ML estimates for materials that may not exist (not first-principles results):

Q: What does an ML model of a dielectric-dependent hybrid with spin–orbit coupling give for the interface of SrxPb1−xZrO3 (x = 0.5) with SrZrO3, (001) orientation, at the in-plane lattice constant of KTa0.25Nb0.75O3 (remark: this method failed a lab check)?
A: The valence band offset of the first layer with respect to the second layer is 1.38 eV.